Surrogate-model predictions

According to ML-estimated HSE, a H–Zn defect pair (H<sub>i</sub>–Zn<sub>Si</sub>) in alpha-quartz SiO<sub>2</sub> has a pair binding energy (Zn<sub>Si</sub> (q = -1) + H<sub>i</sub> (q = +1) -> (Zn<sub>Si</sub>-H<sub>i</sub>) (q = 0), positive means attraction) of 2.26 eV. At the ML-estimated HSE level, a Cl–As defect pair (ClO–AsCu) in Cu<sub>2</sub>O (Pn-3m) shows a pair binding energy (As<sub>Cu</sub> (q = 0) + Cl<sub>O</sub> (q = -1) -> (As<sub>Cu</sub>-Cl<sub>O</sub>) (q = -1), positive means attraction) of 0.54 eV. At the ML-HSE level, Cu on W's site next to Mo on W's site in 2H-WS2 (P63/mmc) shows a pair binding energy (neutral pair from neutral constituents, positive means attraction) of -0.01 eV. At the estimated HSE level, B on Sn's site next to Be on Sn's site in alpha-SnO (P4/nmm) shows a pair binding energy (B<sub>Sn</sub> (q = 0) + Be<sub>Sn</sub> (q = 0) -> (B<sub>Sn</sub>-Be<sub>Sn</sub>) (q = 0), positive means attraction) of 0.39 eV. At the estimated HSE level, a defect pair of a vanadium interstitial defect and substitutional Mn on the Mo site in molybdenite (MoS<sub>2</sub>) (P6<sub>3</sub>/mmc) shows a pair binding energy (Mn<sub>Mo</sub> (q = -1) + vanadium<sub>i</sub> (q = +1) -> (Mn<sub>Mo</sub>-vanadium<sub>i</sub>) (q = 0), positive means attraction) of 0.98 eV. At the ML-predicted HSE level, a F–Li defect pair (F<sub>i</sub>–Li<sub>Zn</sub>) in wurtzite ZnO (P6<sub>3</sub>mc) shows a pair binding energy (neutral pair from neutral constituents, positive means attraction) of 1.51 eV. According to ML-estimated HSE, a Cl–Ba defect pair (ClAs–BaGa) in cubic GaAs has a pair binding energy (Ba<sub>Ga</sub> (q = -1) + Cl<sub>As</sub> (q = 0) -> (Ba<sub>Ga</sub>-Cl<sub>As</sub>) (q = -1), positive means attraction) of 1.02 eV. According to ML-HSE, a Ti–I defect pair (TiGa–IO) in β-Ga<sub>2</sub>O<sub>3</sub> (C2/m) has a pair binding energy (Fermi energy at the conduction band edge, positive means attraction) of 0.04 eV. According to ML-predicted HSE, a Ta–B defect pair (TaHf–BZr) in ordered Hf<sub>0.5</sub>Zr<sub>0.5</sub>O<sub>2</sub> (Pc) (ordered alloy phase) has a pair binding energy (B<sub>Zr</sub> (q = -1) + Ta<sub>Hf</sub> (q = 0) -> (B<sub>Zr</sub>-Ta<sub>Hf</sub>) (q = -1), positive means attraction) of 0.29 eV. According to surrogate HSE, a Zr–Sc defect pair (ZrAl–ScAl) in rhombohedral perovskite LaAlO<sub>3</sub> has a pair binding energy (Sc<sub>Al</sub> (q = 0) + Zr<sub>Al</sub> (q = +1) -> (Sc<sub>Al</sub>-Zr<sub>Al</sub>) (q = +1), positive means attraction) of 0.06 eV. At the ML-estimated HSE level, a Cl–Pt defect pair (Cl<sub>i</sub>–Pt<sub>Si</sub>) in diamond cubic Si shows a pair binding energy (Pt<sub>Si</sub> (q = -1) + Cl<sub>i</sub> (q = +1) -> (Pt<sub>Si</sub>-Cl<sub>i</sub>) (q = 0), positive means attraction) of 1.23 eV. At the ML-estimated HSE level, an Y–Se defect pair (YSi–SeO) in sinoite (Si<sub>2</sub>N<sub>2</sub>O) shows a pair binding energy (Se<sub>O</sub> (q = +1) + Y<sub>Si</sub> (q = +1) -> (Se<sub>O</sub>-Y<sub>Si</sub>) (q = +2), positive means attraction) of 2.57 eV.